A fitted model's guesses for materials that may not exist (not first-principles results).

An interstitial Fe atom (Feᵢ) in Cs₂Au₂Sn in Fdd2 was studied in an ML model of the study of a defect (r2SCAN, against HSE06's band edges) (remark: further charges may be stable), where its defect formation enthalpy at mid-gap EF under the growth conditions most favourable to the defect equals 2.08 eV.